Machine-learning estimates, not calculations

1. silicon, Ga_Si-Cl_i complex: estimated HSE06 energy lowering upon pairing, Ga_Si(-1) + Cl_i(+1) → Ga_Si–Cl_i(0) 0.76 eV
2. diamond-cubic Ge [Fd-3m], one B atom in place of a host Ge atom paired with one C atom in an interstitial position at nearest-neighbour distance: ML-HSE06 energy released by the reaction B_Ge(-1) + C_i(0) → B_Ge–C_i(-1) 0.95 eV
3. wurtzite BeO, N on O's site next to Ti on Be's site: ML-estimated HSE06 binding energy evaluated at mid-gap 2.16 eV
4. Si2N2O [Cmc21], Ge on Si's site next to P on N's site: surrogate HSE06 (remark: shallow levels aren't counted) depth of the +1/0 level below the CBM 5.65 eV
5. zinc-blende ZnTe, substitutional N on the Te sublattice beside Ag replacing a Zn atom: estimated HSE06 binding energy (positive if they attract) (Fermi level at the conduction band's bottom) -0.11 eV
6. 4H-SiC [P63mc], In_Si-N_i pair: ML-estimated HSE06 binding energy (positive if they attract) (between neutral defects) 1.39 eV
7. rock-salt MgO, Na-on-Mg substitution adjacent to Be at an interstitial site: estimated HSE06 energy released by the reaction Na_Mg(-1) + Be_i(+2) → Na_Mg–Be_i(+1) 1.23 eV
8. bixbyite In2O3, substitutional Be on the In sublattice next to a F interstitial: surrogate HSE06 (remark: shallow levels aren't counted) ε(0/-1) − E_V 1.37 eV
9. α-GaN, 1NN complex of a single Y atom replacing Ga with the Fe_i defect: ML-predicted HSE06 complex binding energy with E_F at the conduction band's bottom 0.29 eV
10. diamond (C), interstitial N atom adjacent to a single H interstitial: ML-estimated HSE06 Fermi-level-dependent binding energy at the valence band's top 1.47 eV
11. baddeleyite-type HfO2, Si occupying one Hf site immediately neighbouring the Li_Hf substitutional defect: surrogate HSE06 (remark: shallow levels aren't counted) location of ε(0/-1) above the valence band edge 1.13 eV
12. θ-Al2O3, As on Al's site next to a vacancy of O: ML-HSE06 reaction energy gain for As_Al(+1) + v_O(0) → As_Al–v_O(+1) 2.05 eV
13. bixbyite Y2O3, Hf(i)^+2: ML-estimated r2SCAN rate-limiting migration barrier 2.03 eV
14. baddeleyite (ZrO2), nearest-neighbour configuration of N on the O sublattice and Mn at an interstitial site: ML-estimated HSE06 association energy for N_O(+1) + Mn_i(+2) → N_O–Mn_i(+3) 1.51 eV
15. HfZrO4 [Pc], Ge substituting for Hf next to a H interstitial, an ordered alloy: ML-estimated HSE06 binding energy (positive if they attract) (Ge_Hf(0) + H_i(+1) → Ge_Hf–H_i(+1)) 0.43 eV
16. cubic BN, Lu on B's site next to interstitial Ni: ML-predicted HSE06 (remark: shallow levels aren't counted) E(+1/0) − E_VBM 3.16 eV